Estimates for ideal, clean interfaces

estimated r2SCAN+rVV10 predicts that a F-43m TiNiSn (110)/Pa-3 RuSe2 (100) stack has a work of separation W_sep of 2.43 J m-2.

estimated r2SCAN+rVV10 predicts that Fm-3m TbTe(100) on P63/mmc MoSe2(0001) (remark: this method failed a lab check: work of separation) has a work of separation W_sep of 0.56 J m-2.

estimated r2SCAN+rVV10 predicts that a Fd-3m SrPd2 (111)/Pm-3m ZrIr3 (100) stack has a work of separation W_sep of 2.92 J m-2.

estimated r2SCAN+rVV10 gives P63/mmc Nb2GaC(0001) on R-3m KErTe2(10-14) (remark: this method failed a lab check: work of separation) a work of separation W_sep of 1.71 J m-2.

estimated r2SCAN+rVV10 predicts that an I4/mmm Pt2Si (112)/C2/c Ta2O5 (110) stack (remark: this method failed a lab check: work of separation) has a work of separation W_sep of 0.99 J m-2.

estimated r2SCAN+rVV10 gives I4/mmm Ca4As2O(001) on Pn-3m Cu2O(110) a work of separation W_sep of 2 J m-2.

estimated r2SCAN+rVV10 gives I4/mmm VNi3(001) on I41/amd MoB(001) a work of separation W_sep of 5.86 J m-2.

estimated r2SCAN+rVV10 gives a P6_222 NbGe2 (0001)/P4/nmm AcOCl (001) stack (remark: this method failed a lab check: work of separation) a work of separation W_sep of 0.78 J m-2.